Values estimated by a neural network for possibly hypothetical materials (not simulated directly):

Q: What does ML-r2SCAN with HSE06 band edges give for a Hf_N center in NaLiHfN2 [P3m1] (remark: further charges may be stable)?
A: The (0/-1) level relative to the valence band maximum is 2.2 eV.

Task: estimate the ML-DD-RSH-CAM result for a V_La center in Nb2Pt2LaBi [I-42d] (remark: further charges may be stable).
Answer: (0/-1) level relative to the valence band maximum 0.2 eV